The following values are all machine-learning estimates of the named functional's results, rather than calculations or measurements. Some random noise has been added.

This section concerns the first-neighbour pair formed by a single Ni interstitial and a single N atom replacing O in ZrO2 (P21/c), whose defect binding energy (pair and separate parts all uncharged, positive means bound) in surrogate HSE06 is 3.5 eV.
According to surrogate HSE06, the pair stabilization energy (energy saved by combining two neutral defects into a neutral complex) for one Sc atom in place of a host B atom and one Ag atom in place of a host B atom side by side in BN (P63/mmc) equals about 0.5 eV.
Going by surrogate HSE06, the binding energy (cost of moving the two defects far apart, all species neutral) for the nearest-neighbour pair of a single Cd atom replacing Al and Y on the Al sublattice in rhombohedral LaAlO3 should be 0.4 eV.
Modelling the Ni-on-La substitution adjacent to As substituting for O in LaAlO3 with surrogate HSE06, one finds that the pair binding strength (energy by which the neutral pair lies below its separate neutral constituents) is 3.3 eV.
With exchange and correlation described by surrogate HSE06, the defect-pair binding energy for the nearest-neighbour pair of the Si monovacancy and As substituting for N in β-Si3N4 (remark: all defects neutral) is 7.17 eV.
Surrogate HSE06 | a vacancy left by a missing O atom and an interstitial C atom side by side in GeO2 (P3121) | defect binding energy (pair and separate parts all uncharged, positive means bound) | about 2.1 eV
